Estimates, from a fitted model

Columns: ML-estimated thermal conductivity k [W/mK]; ML-estimated bulk modulus [GPa]; ML-estimated θ_D [K]
manganese phosphide (MnP3), 10 111 615
Ba2NdFeTe2O11, 2.1 116 377
erbium silver sulfide (ErAgS2), 1.1 65 223
Ba3Yb2H8O10, 2.3 52 318
RuSbZr, 9 148 277
AuCrSe2, 1.3 62 166
AgLaSe0.04W1.96O8, 1.6 96 288
Bi2Br6Cs3F3, 0.24 15.9 131
CdFe6Br2O15, 3.0 88 378
Al5O12Sm3, 8 181 638
beryllium aluminum chromium oxide (BeAl1.95Cr0.05O4), 24 238 1026
rubidium silver telluride (RbAg5Te3), 0.19 34.6 136
LaNiO4, 4.2 125 407
tantalum platinum sulfide (Ta2PtS6), 15 54 236
Te0.9S0.1, 1.2 20.0 150
manganese gallium selenide (MnGaSe) (P213, No. 198), 7.8 56 256